Predictions of a model fitted to DFT (not simulated directly)

ML-r2SCAN+rVV10 run on Nb₃Al₂C(100) on tetragonal YSi₂(001) (remark: this method failed a lab check) finished: work of interfacial separation = 3.3 J/m2
ML-r2SCAN+rVV10 run on MnIr(110) on BeAl₂O₄(100), lattice match 2 (remark: this method failed a lab check) finished: work of interfacial separation = 2.1 J/m2
ML-r2SCAN+rVV10 run on MoP(0001) on MgAg(110) (remark: this method failed a lab check) finished: work of interfacial separation = 3.1 J/m2
ML-r2SCAN+rVV10 run on F-43m GaAs(110) on P-3m1 SrMg2As2(10-11), fit 2 (remark: this method failed a lab check) finished: work of interfacial separation = 0.4 J/m2
ML-r2SCAN+rVV10 run on cubic BN(110) on TiPtGe(110) (remark: this method failed a lab check) finished: work of interfacial separation = 1.7 J/m2
ML-r2SCAN+rVV10 run on P-3m1 HfS2(0001) on R-3 ZnPtF6(01-12) (remark: this method failed a lab check) finished: work of interfacial separation = 0.2 J/m2
ML-r2SCAN+rVV10 run on Fm-3m Ir(100) on P63/mmc Zr(0001) (remark: this method failed a lab check) finished: work of interfacial separation = 6.6 J/m2
ML-r2SCAN+rVV10 run on V₃S(100) on WSi₂(001) (remark: this method failed a lab check) finished: work of interfacial separation = 3.9 J/m2
ML-r2SCAN+rVV10 run on tetragonal GeO₂(110) on SiB₃(010), lattice match 2 (remark: this method failed a lab check) finished: work of interfacial separation = 2.0 J/m2
ML-r2SCAN+rVV10 run on Y₂SiO₅(101̄) on SrTiO₃(100) (remark: this method failed a lab check) finished: work of interfacial separation = 1.4 J/m2
ML-r2SCAN+rVV10 run on F-43m SiC(110) on P3221 SiO2(01-11) (remark: this method failed a lab check) finished: work of interfacial separation = 2.2 J/m2
ML-r2SCAN+rVV10 run on GdAlO₃(001) on PbSe(110) (remark: this method failed a lab check) finished: work of interfacial separation = 0.8 J/m2
ML-r2SCAN+rVV10 run on Cmc21 Ge2ON2(110) on P4mm BaTiO3(100) (remark: this method failed a lab check) finished: work of interfacial separation = 2.1 J/m2
ML-r2SCAN+rVV10 run on InGaO₃(112̄0) on V₂MoO₈(010) (remark: this method failed a lab check) finished: work of interfacial separation = 1.3 J/m2
ML-r2SCAN+rVV10 run on Cu(100) on SrSe(100) (remark: this method failed a lab check) finished: work of interfacial separation = 1.0 J/m2
ML-r2SCAN+rVV10 run on HoTl(110) on LiTaO₃(112̄0) (remark: this method failed a lab check) finished: work of interfacial separation = 2.1 J/m2